# ML estimates for known or invented materials (not calculations)

RbMo3Se3 (P6_3/m) / ML-DFT-HSE06 / predicted E_gap 0.00 eV
K8H3Cl4F (R-3m) / ML-DFT-HSE06 / predicted E_gap 5.22 eV
CsPbGaF6 (Imma) / ML-DFT-HSE06 / predicted E_gap 6.03 eV
NaAlSiSe (Cc) / ML-GW (G0W0@r2SCAN) / predicted E_gap 1.83 eV
C4H8N2O2 (Pbca) / ML-DFT-HSE06 / predicted E_gap 6.03 eV
Ho2MgSn2 (P4/mbm) / ML-DFT-HSE06 (remark: 4f levels left out) / predicted E_gap 0.00 eV
Na3ScBr6 (Cm) / ML-DFT-HSE06 / predicted E_gap 4.60 eV
Li8N2Se (I41md) / ML-GW (G0W0@r2SCAN) / predicted E_gap 3.62 eV